The accepted ML-estimated volume per atom of UBiCO5 is 15.58 Å³ per atom.
The accepted ML-estimated formation enthalpy of P63/m Ac0.99Am0.01Cl3 is -2.8 eV/atom.
The accepted ML-estimated volume per atom of Ca2Th2Ge3 is 27.2 Å³ per atom.